Estimates for ideal, clean interfaces

[estimated r2SCAN+rVV10] I41md TaP (101) deposited on P63mc AlN (10-10) (remark: this method failed a lab check: work of separation): work of separation per unit area = 1.88 J/m²
[estimated r2SCAN+rVV10] I-42d CuAlSe2 (110) deposited on Pnma SrZnO2 (101): work of separation per unit area = 0.99 J/m²
[estimated r2SCAN+rVV10] P6/mmm HfB2 (0001) deposited on Pm-3m TaIr3 (111): work of separation per unit area = 6.02 J/m²
[estimated r2SCAN+rVV10] Fm-3m Pd(111) on I41md TaAs(001): work of separation per unit area = 5.42 J/m²
[estimated r2SCAN+rVV10] I4/mmm NbPd3(101) on P4/mmm FeNi(100): work of separation per unit area = 4.77 J/m²
[estimated r2SCAN+rVV10] Pmmn Cu3Al (001) deposited on Pnma Ir2Si (100): work of separation per unit area = 3.99 J/m²
[estimated r2SCAN+rVV10] Cmc21 Ge2ON2 (110) deposited on Pbcn MgNb2O6 (100): work of separation per unit area = 1.71 J/m²
[estimated r2SCAN+rVV10] C2/m CoGe (001) deposited on Pm-3m SrMg (111): work of separation per unit area = 2.57 J/m²
[estimated r2SCAN+rVV10] Pm-3m HfRu (110) deposited on Pa-3 PdSb2 (110): work of separation per unit area = 2.99 J/m²
[estimated r2SCAN+rVV10] Imma BaAg2(121) on Fm-3m Cu(100): work of separation per unit area = 1.99 J/m²
[estimated r2SCAN+rVV10] I4/mmm MoSi2 (110) deposited on Fm-3m HfC (100): work of separation per unit area = 2.64 J/m²
[estimated r2SCAN+rVV10] Pm-3m PrCd (110) deposited on Cmcm YGe3 (010): work of separation per unit area = 2.31 J/m²
[estimated r2SCAN+rVV10] R-3m Pt2Te3 (0001) deposited on Cmcm CaAg (010): work of separation per unit area = 1.18 J/m²
[estimated r2SCAN+rVV10] I4/mcm Nb5Ge3 (110) deposited on P63/mmc Zn (10-10): work of separation per unit area = 3.06 J/m²
[estimated r2SCAN+rVV10] P2/c ScNbO4 (110) deposited on Fm-3m LiCl (100): work of separation per unit area = 0.41 J/m²
[estimated r2SCAN+rVV10] Fm-3m TbTe(100) on F-43m InP(110) (remark: this method failed a lab check: work of separation): work of separation per unit area = 0.83 J/m²
[estimated r2SCAN+rVV10] I41md NbAs(001) on Im-3m Nb(111): work of separation per unit area = 4.64 J/m²
[estimated r2SCAN+rVV10] P63/mmc Ru2B3 (10-10) deposited on I-42d CdGeAs2 (101) (remark: this method failed a lab check: work of separation): work of separation per unit area = 1.77 J/m²
[estimated r2SCAN+rVV10] Pm-3m TmIn3(111) on Fd-3m LaMg2(111): work of separation per unit area = 2.13 J/m²
[estimated r2SCAN+rVV10] I4/mmm SrGa4 (112) deposited on Pm-3m TbMg (100): work of separation per unit area = 2.25 J/m²
[estimated r2SCAN+rVV10] R-3m Sb (0001) deposited on Fm-3m KCl (100) (remark: this method failed a lab check: work of separation): work of separation per unit area = 0.19 J/m²
[estimated r2SCAN+rVV10] Im-3m Li (111) deposited on Pmc21 AlGaN2 (100) [wurtzite (11-20)] (remark: this method failed a lab check: work of separation): work of separation per unit area = 1.89 J/m²
[estimated r2SCAN+rVV10] Pm-3m VTc (111) deposited on Fm-3m TiN (100): work of separation per unit area = 2.73 J/m²
[estimated r2SCAN+rVV10] Im-3m Ir3Ge7 (110) deposited on Pm-3m Sc3InN (110): work of separation per unit area = 2.95 J/m²